These calculated values have been blurred a little, so none is exact

approximate HSE06 predicts that the N_O-N_O complex in monoclinic HfO2 has a complex binding energy with E_F at the conduction band's bottom of -0.26 eV. approximate HSE06 gives the first-neighbour pair formed by C on the Si sublattice and one C atom in an interstitial position in silicon a binding energy (positive if they attract) (C_Si(0) + C_i(-1) → C_Si–C_i(-1)) of 1.28 eV. approximate HSE06 predicts that Ga on In's site next to N on O's site in bixbyite In2O3 has a stabilization energy of the pair in Ga_In(0) + N_O(0) → Ga_In–N_O(0) of 0.21 eV. approximate HSE06 predicts that a complex of a Mn_Ga substitution and interstitial Ga in wurtzite GaN (P63mc) (remark: Mn_Ga–Ga_i(+2) has rearranged away from the named sites) has a stabilization energy of the pair in Mn_Ga(-1) + Ga_i(+3) → Mn_Ga–Ga_i(+2) of 4.01 eV. approximate HSE06 predicts that C on O's site next to Hf on Ga's site in monoclinic Ga2O3 has a binding energy, neutral complex from neutral partners of 0.51 eV. approximate HSE06 gives the 1NN complex of the N_i defect with P occupying one Si site in 4H-SiC (P63mc) (remark: N_i can rearrange into a lower defect) a binding energy (positive if they attract) (P_Si(+1) + N_i(-1) → P_Si–N_i(0)) of 1.39 eV. approximate HSE06 predicts that a Ge atom occupying a Zr site next to a missing Zr atom in monoclinic ZrO2 (remark: the host may rearrange around Ge_Zr–v_Zr(0); the host may rearrange around v_Zr(0); v_Zr can rearrange into a lower defect) has a binding energy (positive if they attract) (between neutral defects) of 0.65 eV. approximate HSE06 gives a complex of In in place of one Ga atom and interstitial H in zinc-blende GaAs (F-43m) a complex binding energy with E_F at the conduction band's bottom of -0.12 eV.